Surrogate-model predictions for known or invented materials:

Crystal & Symmetry & Case & Theory & Remark & Result \\
\hline
CsHF2 & Pnnm & (101) surface, from the bulk band edges & ML-r2SCAN & - & valence band maximum below the vacuum level 7.6 eV \\
non-crystalline Al14.7Si11.6B11.2La5.6O29.6N27.3 & - & - & ML-r2SCAN & a learned potential made the glass & static dielectric constant 10 \\
Ti2MoAl & Fm-3m & - & ML-r²SCAN, quasi-harmonic to first order & - & average linear CTE at 300 K (r2SCAN) 7 ppm/K \\
SrNb2O4 & Pbcm & barium-for-oxygen substitution & ML-HSE06 & further charges may be stable & charge-state transition level (0/+) referenced to the VBM 0.6 eV \\
CaSnN2 & Fm-3m & 300 K & ML-r2SCAN & - & κ_lat without phonon-isotope scattering 14 W/(m·K) \\
Rh4Zn3In & R-3m & - & ML-r2SCAN & - & elastic shear modulus 81 GPa \\
CH4N8O4 & C2221 & - & ML-r²SCAN+rVV10 & - & effective mass of holes 12 m0 \\
ScMn2 & Cmcm & - & ML-PBEsol & - & formation energy from the elements 0.0 eV atom⁻¹ \\